Surrogate-model predictions

| formula | functional | remark | result |
|---|---|---|---|
| NbAs (103) with a tetragonal YSi2 (103) overlayer | ML-r²SCAN+rVV10 | - | work of separation (WoS) 1.52 J/m2 |
| SrNb4O6 (001) with a Fe (100) overlayer | ML-r²SCAN+rVV10 | - | work of separation (WoS) 2.82 J/m2 |
| ThO2 (110) with a TaBO4 (100) overlayer | ML-r²SCAN+rVV10 | - | work of separation (WoS) 1.2 J/m2 |
| Fm-3m TiN(100) on Pnma Pt2Ge3(100) | ML-r²SCAN+rVV10 | - | work of separation (WoS) 1.71 J/m2 |
| Ba4Sb2O (101) with a Ho (0001) overlayer | ML-r²SCAN+rVV10 | this method failed a lab check: work of separation | work of separation (WoS) 1.22 J/m2 |
| CaMoO4 (101) with a Ta (100) overlayer | ML-r²SCAN+rVV10 | this method failed a lab check: work of separation | work of separation (WoS) 2.25 J/m2 |
| Fm-3m NbC(100) on I4/mcm SrS2(001) | ML-r²SCAN+rVV10 | this method failed a lab check: work of separation | work of separation (WoS) 1.58 J/m2 |
| Pm (0001) with a TaIr3 (111) overlayer | ML-r²SCAN+rVV10 | - | work of separation (WoS) 3.8 J/m2 |
| Os (0001) bonded to B-ended ReB2 (0001) (rhenium diboride structure) | ML-r²SCAN+rVV10 | this method has passed no lab check, and failed one on pairs that react | interfacial cleavage energy 4.64 J/m2 |
| Sn (100) with a LaCu2 (0001) overlayer | ML-r²SCAN+rVV10 | - | work of separation (WoS) 1.88 J/m2 |
| SrHg (111) with an Ir2P (110) overlayer | ML-r²SCAN+rVV10 | - | work of separation (WoS) 2.23 J/m2 |
| P63/mmc Ru(10-10) on P6/mmm AlB2(0001) | ML-r²SCAN+rVV10 | - | work of separation (WoS) 4.96 J/m2 |
| I41md NbP(103) on Fm-3m CoSi2(111) | ML-r²SCAN+rVV10 | - | work of separation (WoS) 2.26 J/m2 |
| RbLuSe2 (10-11) with a RuB2 (100) overlayer | ML-r²SCAN+rVV10 | this method failed a lab check: work of separation | work of separation (WoS) 0.72 J/m2 |
| P4/mcc NbTe4(100) on Cmc21 WP2(010) | ML-r²SCAN+rVV10 | - | work of separation (WoS) 0.4 J/m2 |
| Ba (110) bonded to Ni2Si (101) (Co2Si structure) | ML-r²SCAN+rVV10 | this method has passed no lab check, and failed one on pairs that react | interfacial cleavage energy 2.19 J/m2 |
| Hf2N2S (0001) with a CdBr2 (0001) [4H polytype] overlayer | ML-r²SCAN+rVV10 | - | work of separation (WoS) 0.24 J/m2 |
| Gd2BiO2 (001) with a Pt2Si (100) overlayer | ML-r²SCAN+rVV10 | - | work of separation (WoS) 3 J/m2 |
| SrMg2Sb2 (0001) with a K3Bi (10-10) overlayer | ML-r²SCAN+rVV10 | - | work of separation (WoS) 0.47 J/m2 |
| Ibam Ti6Ge5(011) on P-4m2 InGaP2(112) [zincblende (110)] | ML-r²SCAN+rVV10 | this method failed a lab check: work of separation | work of separation (WoS) 2.22 J/m2 |
| I4/mmm Ba2PbO4(110) on Im-3 IrAs3(110) | ML-r²SCAN+rVV10 | - | work of separation (WoS) 1.47 J/m2 |
| Sr2Ge (001) with a ZrH2 (112) overlayer | ML-r²SCAN+rVV10 | this method failed a lab check: work of separation | work of separation (WoS) 1.39 J/m2 |
| NaCl (100) with an InGaN2 (110) [wurtzite (10-10)] overlayer | ML-r²SCAN+rVV10 | - | work of separation (WoS) 0.57 J/m2 |
| hexagonal GaN (10-10) with a CaHCl (001) overlayer | ML-r²SCAN+rVV10 | - | work of separation (WoS) 0.31 J/m2 |
| cubic C (111) with a FePt (101) overlayer | ML-r²SCAN+rVV10 | this method failed a lab check: work of separation | work of separation (WoS) 3.7 J/m2 |
| Pm-3m Sr3SnO(100) on P63/mmc Er(0001) | ML-r²SCAN+rVV10 | - | work of separation (WoS) 1.62 J/m2 |
| Ag3PSe4 (010) with a Sm2O2Te (101) overlayer | ML-r²SCAN+rVV10 | - | work of separation (WoS) 0.65 J/m2 |
| Bi2O2Te (112) with a SrZnO2 (001) overlayer | ML-r²SCAN+rVV10 | - | work of separation (WoS) 1.33 J/m2 |
| NaYS2 (0001) with a NiAl (111) overlayer | ML-r²SCAN+rVV10 | this method failed a lab check: work of separation | work of separation (WoS) 1.14 J/m2 |
| Pt2B (0001) with a LaMg3 (111) overlayer | ML-r²SCAN+rVV10 | - | work of separation (WoS) 3.4 J/m2 |
| CoSi2 (110) with a Na (110) overlayer | ML-r²SCAN+rVV10 | - | work of separation (WoS) 1.58 J/m2 |
| Cu (110) with a Co2B (110) overlayer | ML-r²SCAN+rVV10 | - | work of separation (WoS) 4.08 J/m2 |